The room-temperature ML-estimated elastic constant C11 of AlGa4AsO10 is 330 GPa.